None of the values below was calculated or measured; each is a machine-learned estimate of what the named method would yield. Some random noise has been added.

In this work, the segregation energy per dopant atom for substitutional tellurium on the Si site located at the Si (100)/BeAu boundary (remark: an idealized interface) at the surrogate DFT-r2SCAN level is -2.02 eV.
The minimum segregation energy (interface minus semiconductor interior, at the most favourable site) obtained with surrogate DFT-r2SCAN for gallium substituting for Si located at the Si (111)/CaGe2 (CaSi2 type) boundary (remark: an idealized interface) is -0.79 eV.
For a complex of a vanadium-on-Ga substitution and Ti in an interstitial position in alpha-GaN, surrogate DFT-HSE06 gives the E_bind for neutral defects (positive = bound) as about 1.13 eV.
Checked the surrogate DFT-HSE06 cluster binding energy (isolated neutral vacancy and dopants minus the neutral cluster) for a vacancy whose nearest neighbours include one Bi and two Ga in Si-I and got 5.1 eV.
The binding energy (neutral pair from neutral constituents, positive if bound) obtained with surrogate DFT-HSE06 for a Cl_O-P_N pair in sinoite (disilicon dinitride oxide) is 1.6 eV.
As for a vacancy of O next to As on Si's site in Si2N2O (Cmc21), the binding energy of the complex (> 0 is attractive) for neutral pair from neutral constituents with surrogate DFT-HSE06 comes out at 3.1 eV.
The table lists the surrogate DFT-HSE06 binding energy (positive if they attract) (between neutral defects) for the Ti_Al-As_O complex in rhombohedral perovskite lanthanum aluminum oxide as 3.7 eV.
Modelling an interface holding titanium at a dose of 8.4e14 cm^-2 between Ni (001) and SiC (110) (zinc blende structure) (remark: not checked against measurements) with surrogate DFT-r2SCAN, one finds that the relaxed work of adhesion is 3.3 J m-2.
Note that the surrogate r²SCAN+rVV10 separation energy per unit area (after relaxation, impurity kept on the side that minimizes the energy) for the Pd (111)/MoC (10-10) (tungsten carbide type) interface with nitrogen impurities at 7.3e14 cm⁻² (remark: this method has passed no lab check, and failed one on pairs that react) is about 2.9 J m-2.
The surrogate DFT-r2SCAN number for the work of separation after relaxation of Cr (110) bonded to SiO2 (101) (α-cristobalite structure) with sulfur at an areal density of 7.3 nm^-2 in between (remark: not checked against measurements) is 0.1 J m-2.
[surrogate DFT-HSE06] The incremental binding energy (separate cluster and interstitial minus the combined complex, all neutral) for chlorine at an interstitial site bound to the vacancy-dopant cluster P3V in diamond-cubic Ge is 2.9 eV.
The value we adopt for the surrogate DFT-r2SCAN segregation energy (energy change on moving the dopant from inside the semiconductor to its most stable interface site) of boron substituting for Si at the interface of V on Si (110) (remark: an idealized interface) is -1.8 eV.
The predicted binding energy (positive if they attract) (between neutral defects) for N_i–W_i in zircon-type HfSiO4, using surrogate DFT-HSE06, is about 5.7 eV.
The surrogate DFT-HSE06 pair binding energy for neutral pair from neutral constituents (positive if bound) for a Nb<sub>i</sub>-Ta<sub>Ge</sub> pair in zinc-blende SiGe (modeled as an ordered alloy) is 1.7 eV.
For Ba (110) on B-terminated VB2 (0001) (aluminium diboride type) with 1.67 ML of fluorine trapped beneath the film (remark: not checked against measurements), the work of separation (relaxed separated slabs minus the joined interface, per unit area, with the impurity on its preferred side) at the surrogate DFT-r2SCAN level of theory is about 2.54 J m-2.
Property: binding energy of the added interstitial; system: the defect in Ge made by adding the chlorine interstitial to a vacancy whose nearest neighbours include four Bi (remark: all defects neutral); surrogate DFT-HSE06 value: about 1.0 eV.
With exchange and correlation described by surrogate DFT-HSE06, the association energy (energy cost of separating the pair) for neutral pair from neutral constituents for a Ti–Mo defect pair (Ti_Ge–Mo_Ge) in diamond-cubic Ge (Fd-3m, No. 227) is 0.68 eV.
We consider a layer of NiAl (110) on a substrate of TiB (101) (FeB type) with boron at a coverage of 0.58 ML sandwiched between them (remark: not checked against measurements), for which the surrogate DFT-r2SCAN impurity-modified work of separation is 2.97 J m-2.
